Calculated results with some random noise added

According to approximate HSE06, the nearest-neighbour configuration of substitutional Mo on the W site and Cl at a site normally held by S in 2H-WS2 has a complex binding energy, Cl_S(+1) + Mo_W(0) → Cl_S–Mo_W(+1) of -0.25 eV.
According to approximate HSE06, Ti substituting for Al beside Li replacing an Al atom in w-AlN has a complex binding energy with E_F at mid-gap of 1.5 eV.
At the approximate HSE06 level, the first-neighbour pair formed by substitutional S on the Si site and a single Pt atom replacing Si in silicon shows a binding energy evaluated at mid-gap of 1.62 eV.
According to approximate HSE06, vacancy-mediated Hf_La (V_La partner) in the -2 charge state in La2O3 (P-3m1) (hexagonal) has a migration enthalpy (within the (0 0 1) plane) of 1.56 eV.
According to approximate HSE06, substitutional Ta on the Hf sublattice beside substitutional Ga on the Hf sublattice in Hf0.5Zr0.5O2 in hafnia's polar orthorhombic form, with Hf and Zr in alternate (001) planes has a binding energy of the pair in charge state +1 of 0.48 eV.
According to approximate HSE06, the C_Si-V_Si complex in 4H-SiC (remark: C_Si–v_Si can rearrange into a lower defect) has a ε(-2/-3) measured down from the conduction band edge of 0.19 eV.
According to approximate HSE06, Mg at a site normally held by Cu immediately neighbouring the Mg-on-Cu substitution in cuprite (Cu2O) (remark: the host may rearrange around Mg_Cu–Mg_Cu(0); the host may rearrange around Mg_Cu(-1)) has a binding energy at E_F = the conduction band's bottom of 1.43 eV.
According to approximate HSE06, the nearest-neighbour pair of Ta at a site normally held by Hf and one N atom in place of a host O atom in m-HfO2 has a ε(0/-1) − E_V of 4.95 eV.
According to approximate r2SCAN, C(i) in the -2 charge state in LaAlO3 (R-3c) (rhombohedral) has a kinetic barrier to long-range diffusion (in all three dimensions) of 2.15 eV.
At the approximate HSE06 level, the nearest-neighbour configuration of a single O atom replacing N and the C-on-N substitution in β-Si3N4 (P63/m) (remark: the host may rearrange around O_N(0)) shows a binding energy (positive if they attract) (between neutral defects) of 3.65 eV.
According to approximate HSE06, Ga on the Zr site next to Y in place of one Zr atom in monoclinic ZrO2 (remark: the host may rearrange around Ga_Zr–Y_Zr(0); the host may rearrange around Ga_Zr(+1)) has a fixed-charge binding energy for Ga_Zr(+1) + Y_Zr(-1) → Ga_Zr–Y_Zr(0) of 1.58 eV.
At the approximate HSE06 level, one Sn atom in place of a host Ge atom and Ga on the Si sublattice on neighbouring sites in SiGe, ordered as zinc blende (the real alloy is random) (remark: Sn_Ge(0) can rearrange into a lower defect) shows a neutral binding energy of -0.39 eV.
According to approximate r2SCAN, the 0 state of S atom at an interstitial site in ZnSe (F-43m) (zinc-blende) has a long-range migration barrier (in all three dimensions) of 0.01 eV.
At the approximate r2SCAN level, Ru-site In with an adjacent Ru vacancy in Ru (hcp) shows a migration barrier (in all three dimensions) of 2 eV.
At the approximate HSE06 level, the interstitial Ta atom carrying total charge +2 in hafnon, HfSiO4 (unpaired electrons: 1) shows an activation energy for migration (along [0 0 1]) of 0.31 eV.
According to approximate HSE06, a complex of substitutional Zn on the Ga site and an interstitial F atom at nearest-neighbour separation in wurtzite GaN (P63mc) (remark: Zn_Ga–F_i can rearrange into a lower defect) has a transition level above valence band (-1/-2) of 1.36 eV.
According to approximate HSE06, substitutional silicon on the scandium sublattice paired with a V_Sc vacancy in bixbyite Sc2O3 has a position of the -2/-4 level above the VBM of 5.54 eV.
According to approximate r2SCAN, mobile interstitial Ca [+2] in Ge (Fd-3m) (diamond-cubic) has a migration enthalpy (in all three dimensions) of 1.37 eV.
At the approximate HSE06 level, Li on Ga's site next to Li on Ga's site in beta-Ga2O3 shows a transition level below conduction band (0/-1) of 2.02 eV.
According to approximate HSE06, Ga on As's site next to Zn on Ga's site in zinc-blende GaAs has a complex binding energy, Ga_As(+1) + Zn_Ga(-1) → Ga_As–Zn_Ga(0) of 0.83 eV.
At the approximate HSE06 level, Ga on Si's site next to Ge on Si's site in alpha-quartz SiO2 (P3221) shows a binding energy of the pair in charge state -1 of 0.18 eV.
At the approximate HSE06 level, C migration by the interstitial mechanism in CaF2 (Fm-3m) (fluorite-type, charge -2, unpaired electrons: 2) (remark: In r2SCAN a form with the displaced host atom further from the guest, or the host further rearranged, lies up to 0.3 eV below the lowest compact form) shows a kinetic barrier to long-range diffusion (within the (1 1 1) plane) of 0.08 eV.
At the approximate HSE06 level, the N_O-H_i complex in crystalline InGaZnO4, with Ga and Zn ordered in rows (remark: N_O–H_i(+5) may not be converged; N_O(+4) may not be converged) shows a binding energy (positive if they attract) (N_O(+4) + H_i(+1) → N_O–H_i(+5)) of -1.51 eV.
At the approximate HSE06 level, the first-neighbour pair formed by Si occupying one B site and a vacancy on the B sublattice in bulk hexagonal BN (remark: Si_B–v_B(+1) has rearranged away from the named sites; v_B can rearrange into a lower defect) shows a pair binding energy at total charge +1 of 2.27 eV.